# Learned estimates of DFT results for known or invented materials

ML-HSE06 run on Fe5Rb3K3SbBr20 [P-1, no. 2] finished: predicted band gap = 1.30 eV
ML-r2SCAN run on amorphous SiO2/HfO2 with a dipole layer of Tl oxide (remark: a learned potential made the glass; this method failed a lab check; the HfO2 is largely crystalline) finished: threshold shift = -1.157 V
ML-r2SCAN run on AlNiSc [P-62m, no. 189] finished: predicted band gap = 0.00 eV
ML-r2SCAN run on glassy strontium-germanium-arsenic-selenium (14 at.% Sr, 20 at.% Ge, 8 at.% As and 58 at.% Se) (remark: a learned potential made the glass) finished: static dielectric constant = 11.2
ML-r2SCAN run on largely disordered Al3Ni gate on ZrO2, interfacial oxygen 7 nm⁻² (remark: a learned potential made the glass) finished: unrelaxed work of separation = 3.41 J/m²
ML-HSE06 run on Nb4Pu3La2Ge8C4 [P-3, no. 147] finished: predicted band gap = 0.00 eV
ML-r2SCAN+D3 run on glassy tin-arsenic-selenium-sulfur (14 at.% Sn, 14 at.% As, 13 at.% Se and 59 at.% S) (remark: a learned potential made the glass) finished: predicted gap without tail states = 1.70 eV
an ML model of a dielectric-dependent hybrid + spin-orbit coupling run on K0.5Na0.5SbO3/BaTiO3 heterojunction, strained to LaScO3 (001) (remark: this method failed a lab check) finished: hole barrier from the first layer into the second = -0.62 eV